Estimates for ideal, clean interfaces

ML-r²SCAN+rVV10 predicts that Fm-3m RbBr(100) on Pa-3 SrN2O6(100) has an interface separation energy of 0.2 J m⁻².